According to ML-DFT (r2SCAN), the CCuHg₂O₂S₂(001) surface in P1̄, No. 2 has an ionization potential of 5.64 eV.
According to ML-r2SCAN with HSE06 band edges, the InGaAs₂(110)–TiH₂ interface (remark: this method failed a lab check) has a Schottky barrier height for electrons of -0.20 eV.
At the ML model of a learned potential level, Si32.5Ti1.4O62.8N3.3 glass shows a mass density (ρ) of 2.24 g/cm³.
According to ML-DFT (r2SCAN), magnesium bismuth antimonide (Mg₁₂Bi₇Sb) in R3̄, No. 148 has an elastic shear modulus of 17.6 GPa.
At the ML-DFT (r2SCAN) level, the (101) surface of Li3Ca2Sn5 in Ibam shows an electron work function of 3.76 eV.
According to ML-DFT (r2SCAN), Pd3Zn2Al in P-3m1 has a Drude plasma frequency of 7.59 eV.
At the ML-GW (G₀W₀@r2SCAN) level, Sc2Pt2O7 in Fd-3m shows a predicted E_g of 3.45 eV.
According to ML-r2SCAN+rVV10, Ti₆Cu₂Sn₁₀Pd₅ intermetallic in P2/m, No. 10 (remark: without LO-TO splitting) has a maximum zone-center phonon frequency (no LO-TO splitting) of 261 1/cm.
At the ML-DFT (r2SCAN) level, titanium aluminum boride (Ti₃Al₂B₂) in Cmmm, No. 65 shows a Drude plasma frequency of 2.93 eV.
At the ML-DFT-PBEsol level, RuFe₄Zr₂ intermetallic in R3̄m, No. 166 shows an elastic shear modulus of 74 GPa.
At the ML-r2SCAN, from the Fermi surface level, La₆YIn intermetallic in P4/mmm, No. 123 shows a ⟨ω_p⟩ of 2.92 eV.
According to ML-r2SCAN+rVV10 with HSE06 band edges, rhombohedral GaF₃(0001) contacted by hexagonal TaS₂(0001) (remark: this method failed a lab check) has a Schottky barrier height for electrons of 1.13 eV.